Machine-learning estimates, not calculations

Within estimated r2SCAN+rVV10, P4/nmm InBi(001) on a Pnma SrY<sub>2</sub>O<sub>4</sub>(001) substrate (remark: this method failed a lab check: work of separation) is found to have a work of separation of 0.51 J/m².
F-43m CdTe(110) on F-43m YNiSb(100) was studied in estimated r2SCAN+rVV10, where its work of separation equals 1.11 J/m².